A fitted model's guesses.

ML-HSE06 run on Al3 C1 Cs3 O16 Si1 Ti3 [P-1] finished: α_el = 36 Å³ per formula unit
ML-HSE06 run on Ag1 Mg2 Se4 Tl1 [I-42m] finished: α_el = 34 Å³ per formula unit
ML-HSE06 run on Bi2 Ge1 O5 [Pnma] finished: α_el = 15 Å³ per formula unit
ML-r²SCAN and r²SCAN+rVV10 run on S3 Sc2 [Cmc21] finished: α_el = 16 Å³ per formula unit
ML-HSE06 run on LiTaOsSn [F-43m] finished: α_el = 12 Å³ per formula unit
ML-HSE06 run on Se3 Te1 [P4/ncc] finished: α_el = 18 Å³ per formula unit
ML-HSE06 run on O3 Zn1 Zr1 [Imma] finished: α_el = 7 Å³ per formula unit
ML-r²SCAN+U and HSE06 run on Co3 Fe2 O12 Si3 [Ia-3d] finished: α_el = 23 Å³ per formula unit
ML-r2SCAN run on B2 Ca1 O4 [I41/a] finished: α_el = 6.0 Å³ per formula unit
ML-r²SCAN and r²SCAN+rVV10 run on Br2 I1 O6 [P63] finished: α_el = 19 Å³ per formula unit
ML-r2SCAN run on Ba3MgO4 [Pmmm] finished: α_el = 17 Å³ per formula unit
ML-r²SCAN and r²SCAN+rVV10 run on hexagonal CsCdBr3 finished: α_el = 17 Å³ per formula unit